4H-SiC–a-La0.8Sc0.2O1.29N0.14 interface; ML-r2SCAN with hybrid band edges (remark: a learned potential made the glass; this method failed a lab check); CBO (La0.8Sc0.2O1.29N0.14 − 4H-SiC) 0.12 eV
GaN–a-Pr0.7Al0.3O1.5 interface; ML-r2SCAN with hybrid band edges (remark: a learned potential made the glass; this method failed a lab check; 4f levels left out); CBO (Pr0.7Al0.3O1.5 − GaN) 1.78 eV
GaN–a-Lu0.6Y0.4O1.5 interface; ML-r2SCAN with hybrid band edges (remark: a learned potential made the glass; this method failed a lab check); CBO (Lu0.6Y0.4O1.5 − GaN) 1.31 eV
SiGe3–a-Pt0.6Nb0.4O2.2 interface; ML-r2SCAN with hybrid band edges (remark: a learned potential made the glass; this method failed a lab check); CBO (Pt0.6Nb0.4O2.2 − SiGe3) 0.83 eV
1L MoS2–a-TiO1.71N0.19 interface; ML-r2SCAN with hybrid band edges (remark: a learned potential made the glass; this method failed a lab check); CBO (Ti1O1.71N0.19 − MoS2) 0.34 eV
amorphous Ga0.7Pr0.3O1.5 on Si; ML-r2SCAN with hybrid band edges (remark: a learned potential made the glass; this method failed a lab check; 4f levels left out); CBO (Ga0.7Pr0.3O1.5 − Si) 0.39 eV
1L WS2–a-Si0.8Ta0.2O2.1 interface; ML-r2SCAN with hybrid band edges (remark: a learned potential made the glass; this method failed a lab check); CBO (Si0.8Ta0.2O2.1 − WS2) 1.80 eV
InGaSb2–a-Si0.8Al0.2O1.9 interface; ML-r2SCAN with hybrid band edges (remark: a learned potential made the glass; this method failed a lab check); CBO (Si0.8Al0.2O1.9 − InGaSb2) 4.47 eV
GaN–a-Er0.5Ga0.5O0.91N0.39 interface; ML-r2SCAN with hybrid band edges (remark: a learned potential made the glass; this method failed a lab check; 4f levels left out); CBO (Er0.5Ga0.5O0.91N0.39 − GaN) 0.67 eV
GaN–a-Ga0.6Si0.4O1.7 interface; ML-r2SCAN with hybrid band edges (remark: a learned potential made the glass; this method failed a lab check); CBO (Ga0.6Si0.4O1.7 − GaN) 1.66 eV
GaN–a-Si0.8Ca0.2O1.8 interface; ML-r2SCAN with hybrid band edges (remark: a learned potential made the glass; this method failed a lab check); CBO (Si0.8Ca0.2O1.8 − GaN) 3.57 eV
Si–a-Ti0.6Ta0.4O1.89N0.21 interface; ML-r2SCAN with hybrid band edges (remark: a learned potential made the glass; this method failed a lab check); CBO (Ti0.6Ta0.4O1.89N0.21 − Si) 0.14 eV
Si–a-SiO0.44N1.04 interface; ML-r2SCAN with hybrid band edges (remark: a learned potential made the glass; this method failed a lab check); CBO (Si1O0.44N1.04 − Si) 2.10 eV
Ge–a-Al0.5Si0.5O1.5N0.17 interface; ML-r2SCAN with hybrid band edges (remark: a learned potential made the glass; this method failed a lab check); CBO (Al0.5Si0.5O1.5N0.17 − Ge) 3.62 eV
InGaSb2–a-Si0.7Sc0.3O1.85 interface; ML-r2SCAN with hybrid band edges (remark: a learned potential made the glass; this method failed a lab check); CBO (Si0.7Sc0.3O1.85 − InGaSb2) 4.05 eV
InAlAs2–a-Hf0.8Zr0.2O2 interface; ML-r2SCAN with hybrid band edges (remark: a learned potential made the glass; this method failed a lab check); CBO (Hf0.8Zr0.2O2 − InAlAs2) 1.74 eV